| Crystal | Space group | Functional | Remark | Minimum lattice thermal conductivity [W m⁻¹ K⁻¹] |
|---|---|---|---|---|
| orthorhombic EuAuSn | Imm2, orthorhombic | ML-r²SCAN | probably metallic, and in good metals electrons carry most of the heat | 0.443 |
| tetragonal CuRuGaGe2 | I-4m2, tetragonal | ML-r²SCAN | probably metallic, and in good metals electrons carry most of the heat | 0.91 |
| trigonal Rb2SiGe2F12 | P-31c, trigonal | ML-r²SCAN | - | 0.592 |
| hexagonal Sr2Ca3Zn | P63/mcm, hexagonal | ML-r²SCAN | probably metallic, and in good metals electrons carry most of the heat | 0.334 |
| orthorhombic Sr3IrSi3 | Cmcm, orthorhombic | ML-r²SCAN | probably metallic, and in good metals electrons carry most of the heat | 0.650 |
| KBi5S8 | C2/m | ML-r²SCAN | - | 0.353 |
| triclinic Y5Sc9Ta6Al2Ir2 | P-1, triclinic | ML-r²SCAN | probably metallic, and in good metals electrons carry most of the heat | 0.614 |
| hexagonal Ca3La3FeBi2 | P-62m, hexagonal | ML-r²SCAN | probably metallic, and in good metals electrons carry most of the heat | 0.428 |
| orthorhombic Nb3ScPd | Cmmm, orthorhombic | ML-r²SCAN | probably metallic, and in good metals electrons carry most of the heat | 0.820 |
| orthorhombic Li2RhH3 | Cmmm, orthorhombic | ML-r²SCAN | probably metallic, and in good metals electrons carry most of the heat | 1.75 |
| SrCdHf2O6 | Pmn21 | ML-r²SCAN | - | 1.26 |
| tetragonal Hf2Ni3PdGe4 | P-4m2, tetragonal | ML-r²SCAN | probably metallic, and in good metals electrons carry most of the heat | 0.824 |
| trigonal BaZr(SbO4)2 | P-3, trigonal | ML-r²SCAN | - | 0.714 |
| rhombohedral Ti4Fe4Co2Si4PdAu | R3m, rhombohedral | ML-r²SCAN | probably metallic, and in good metals electrons carry most of the heat | 1.32 |
| ZnCd2WO6 | P21/m | ML-r2SCAN+U | - | 1.12 |
| cubic Tb4Pd3H12 | Im-3m, cubic | ML-r²SCAN | probably metallic, and in good metals electrons carry most of the heat | 1.07 |